Calculated results with some random noise added

According to approximate r2SCAN, Ni_i, q = +2 in MgO (rock-salt, unpaired electrons: 2) has a kinetic barrier to long-range diffusion (in all three dimensions) of 0.55 eV.
According to approximate r2SCAN, mobile interstitial W in charge state +2 in SnO (P4/nmm) (tetragonal, unpaired electrons: 2) (remark: The search reached its limit of time before it had tried every likely hop, so a lower path is likelier than usual; r2SCAN's barrier changed by +0.36 eV from the smaller supercell to the larger, so it may not be converged in the cell's size; If the spin changes on the way, to 0 unpaired electrons, the barrier in r2SCAN could be as low as 2.15 eV; If the spin changes on the way, to 0 unpaired electrons, the barrier in HSE06 could be as low as 2.08 eV) has a migration barrier (within the (0 0 1) plane) of 2.23 eV.
At the approximate r2SCAN level, diffusing S interstitials in charge state +2 in LiTaO3 (R3c) (rhombohedral) shows a long-range migration barrier (in all three dimensions) of 0.72 eV.
According to approximate r2SCAN, In(i) with charge +3 in ZnTe (zinc-blende) (remark: In r2SCAN a form with the displaced host atom further from the guest, or the host further rearranged, lies up to 0.9 eV below the lowest compact form) has an energy barrier for diffusion (excluding formation) (in all three dimensions) of 0.64 eV.
At the approximate HSE06 level, interstitially diffusing C, q = +4 in Hf0.5Zr0.5O2 in hafnia's polar orthorhombic form, with Hf and Zr in alternate (001) planes shows a kinetic barrier to long-range diffusion (along [1 0 0]) of 0.73 eV.
According to approximate r2SCAN, interstitial Br diffusion in La2O3 (P-3m1) (hexagonal, charge +1) has a kinetic barrier to long-range diffusion (within the (0 0 1) plane) of 2.39 eV.
According to approximate r2SCAN, the -3 state of Sc on the Y site paired with a Y vacancy in YOF (R-3m) (rhombohedral) has a kinetic barrier to long-range diffusion (within the (0 0 1) plane) of 3.07 eV.
According to approximate r2SCAN, the +2 state of the Ge interstitial in Si3N4 (β-phase) has a rate-limiting migration barrier (along [0 0 1]) of 0.08 eV.
According to approximate r2SCAN, F on the O site paired with a O vacancy in charge state +3 in SnO2 (rutile) (remark: The guest and the vacancy have formal charges of one sign, so they may repel, and be kept together only by the definition) has a kinetic barrier to long-range diffusion (in all three dimensions) of 1.04 eV.
At the approximate r2SCAN level, H_i, q = -1 in AlN (P63mc) (wurtzite) shows a diffusion barrier (along [0 0 1]) of 2.08 eV.
According to approximate r2SCAN, the F interstitial carrying total charge -1 in ZrO2 (P42/nmc) (tetragonal) (remark: With this defect the whole of the smaller supercell can distort from the tetragonal structure, and fall in r2SCAN by 0.4 eV) has a kinetic barrier to long-range diffusion (in all three dimensions) of 1.64 eV.
According to approximate r2SCAN, interstitially diffusing Ag with charge +2 in TiO2 (rutile, unpaired electrons: 1) (remark: The test that the top is a first-order saddle didn't settle) has a diffusion barrier (along [0 0 1]) of 1.06 eV.
According to approximate r2SCAN, migration of interstitial Ca in HfO2 (Pca21) (polar orthorhombic, charge +2) (remark: r2SCAN's barrier changed by +0.47 eV from the smaller supercell to the larger, so it may not be converged in the cell's size) has a migration enthalpy (along [0 0 1]) of 2.16 eV.
At the approximate r2SCAN level, interstitially diffusing Cu [+1] in Al2O3 (θ-phase) shows a migration enthalpy (along [0 1 0]) of 0.01 eV.
At the approximate r2SCAN level, Te_Si with a neighbouring V_Si, q = -2 in SiC (P63mc) (4H) shows a migration energy (within the (0 0 1) plane) of 4.21 eV.
At the approximate r2SCAN level, the interstitial Mg atom [+2] in Si (diamond-cubic) shows a diffusion barrier (in all three dimensions) of 1.17 eV.
According to approximate r2SCAN, vacancy-mediated vanadium diffusion on the Ta sublattice in rock-salt tantalum(IV) carbide (remark: The lowest form has the vacancy as far from the guest as the definition allows, so they may repel, and be kept together only by the definition) has a migration energy (Em) for three-dimensional transport of 5.05 eV.
At the approximate r2SCAN level, interstitial nitrogen diffusion in TiSi2 (Fddd) (C54) shows a kinetic barrier to long-range diffusion (along [0 1 1]) of 0.41 eV.
At the approximate r2SCAN level, Sn substituting Ta and migrating via a Ta vacancy in bcc Ta shows a hopping barrier for long-range diffusion (in all three dimensions) of 1.45 eV.
At the approximate r2SCAN level, the Pt interstitial with charge 0 in β-Ga2O3 shows an activation energy for migration (along [0 1 0]) of 0.96 eV.
According to approximate HSE06 hybrid DFT, vanadium migration by the interstitial mechanism in BN (F-43m) (zinc-blende, charge +2, unpaired electrons: 3) (remark: If the spin changes on the way, to 1 unpaired electrons, the barrier in r2SCAN could be as low as 1.42 eV; If the spin changes on the way, to 1 unpaired electrons, the barrier in HSE06 could be as low as 1.44 eV) has a migration barrier for 3D diffusion of 2.02 eV.
At the approximate HSE06 level, K_int^+1 in diamond shows a migration energy (in all three dimensions) of 2.38 eV.
At the approximate r2SCAN level, migration of interstitial hydrogen in Al (Fm-3m) (fcc) shows a migration barrier (in all three dimensions) of 0.57 eV.
At the approximate r2SCAN level, Co(i)^+1 in InGaAs2 (P-4m2) (ordered zinc-blende, unpaired electrons: 2) (remark: The search reached its limit of time before it had tried every likely hop, so a lower path is likelier than usual) shows a kinetic barrier to long-range diffusion (within the (0 0 1) plane) of 0.42 eV.